A fitted model's guesses for known or invented materials (not simulated directly).

compound	method	remark	work of separation [J/m²]
TiAl(101) on an Y2O3(110) (bixbyite type) substrate	ML-r2SCAN+rVV10	this method failed a lab check	1.5
Cu3Au(111) on HfO2(210) (polar orthorhombic hafnia structure)	ML-r2SCAN+rVV10	this method failed a lab check	1.1